ML-r2SCAN+rVV10 gives the C (111) (diamond type)–Y (0001) interface (remark: this method failed a lab check) an interface separation energy of 2.6 J/m².

ML-DFT (r2SCAN) predicts that CrCo7CuIrRh6 (C2/m) has a bulk modulus of 213 GPa.

ML-DFT (r2SCAN) predicts that the (11-20) surface of LaAlS3 (P3) has an E_surf of 0.6 J/m².

ML-DFT (r2SCAN) predicts that La2ZrN2Te2 (I4/mmm) has a hole effective mass m_h* of 0.4 m_e.

ML-DFT (r2SCAN) gives a-Mg-Si-La-Ti-O (cation ratio Mg:Si:La:Ti = 73:19:6:2) (remark: a learned potential made the glass) a predicted band gap (tail states included) of 3.8 eV.

ML-DFT (r2SCAN) gives a LuSi/β-Ga2O3 (001) Schottky contact an interfacial energy of -3.7 J/m².

ML-DFT (r2SCAN) gives PdCrSbO6 (P-31c) a hole effective mass m_h* of 6 m_e.

ML-r2SCAN+rVV10 with HSE06 band edges gives an YAlO3 (100) (Pnma)/TlInSe2 (110) (I4/mcm) stack a barrier height for holes going from YAlO3 to TlInSe2 of -3.0 eV.

ML-r2SCAN+rVV10 with HSE06 band edges gives the Ge(Al) defect in Al2SiTe (I-42d) (at the defect's most favorable μ limit) (remark: further charges may be stable) a formation energy for E_F in the middle of the band gap of 1.1 eV.

ML-hybrid DFT (HSE06) gives the Co(Al) defect in AlN (Fm-3m) (remark: further charges may be stable) a (0/+) CTL above the VBM of 0.6 eV.

ML-hybrid DFT (HSE06) predicts that the (100) surface of Ba2Bi2O5 (Pnma) (from the bulk band edges) has an ionization potential (IP) of 5.5 eV.

ML-HSE06 + SOC predicts that the In0.5625Al0.4375As/In0.25Ga0.75As0.8125Sb0.1875 heterojunction grown on InP(001) (remark: this method failed a lab check) has a barrier height for electrons going from In0.5625Al0.4375As to In0.25Ga0.75As0.8125Sb0.1875 of -0.3 eV.

ML-DFT (r2SCAN) gives Ga5Ni13Pt3Rh6 (Cmce) an elastic shear modulus of 83 GPa.

ML-r2SCAN+rVV10 predicts that P21/m Pt6Si5(001) on P63/mmc MoS2(0001) (remark: this method failed a lab check) has a work of separation per unit area of 0.7 J/m².

ML-DFT (r2SCAN) predicts that K3SbSe4 (C2/m) has a formation energy per atom of -1.0 eV per atom.

ML-r2SCAN+rVV10 gives amorphous Bi-doped Ta2O5 (12 cation % Bi) (remark: a learned potential made the glass) a Young's modulus of 86 GPa.

ML-r2SCAN+rVV10 predicts that ordered Sr5Be7As7.5P0.5 (P1) has an electron band mass of 0.6 m_e.

ML-r2SCAN+rVV10 predicts that the (100) surface plane of Cd(OH)F (P2_1/c) (from the bulk band edges) has an ionization potential (IP) of 7.0 eV.

ML-r2SCAN+rVV10 predicts that a-La-Zr-Nb-Si-O (cation ratio La:Zr:Nb:Si = 35:31:29:5) (remark: a learned potential made the glass) has an energy of formation ΔE_f of -3.5 eV per atom.

ML-r2SCAN+rVV10 gives Si2N2O (110) (Cmc2_1)/Ca4As2O (001) (I4/mmm) (remark: this method failed a lab check) a work of separation per unit area of 1.7 J/m².

ML-hybrid DFT (HSE06) predicts that MgMnGeO4 (P4122) has a predicted bandgap of 3.0 eV.

ML-r2SCAN+rVV10 predicts that RhSeCl (Pna2_1) (300 K) has a phonon thermal conductivity of the isotopically pure crystal of 12 W/mK.

ML-r2SCAN, from the Fermi surface gives CrP2 (I4/mmm) an average plasma frequency ω_p of 2.9 eV.

ML-DFT (r2SCAN) gives a-Si25.3Al12.4O48.6N13.7 (remark: a learned potential made the glass) a per-atom formation energy of -2.5 eV per atom.